Calculated results with some random noise added

According to approximate hybrid DFT (HSE06), N(i)–Nb(Hf) in monoclinic HfO2 (remark: Nb_Hf–N_i can rearrange into a lower defect; N_i can rearrange into a lower defect) has an E_b (Nb(Hf)^1+ + N(i)^2+ → (Nb(Hf)–N(i))^3+, > 0 is attractive) of -0.06 eV.